Approximate values from a learned model for known or invented materials (not calculations).

[ML-r²SCAN] Al3 Th1 (Pm-3m): hydrostatic bulk modulus = 83 GPa
[ML-r2SCAN+rVV10] Bi7 Cu3 Si6 Zn2 (P2_1/c): hydrostatic bulk modulus = 48 GPa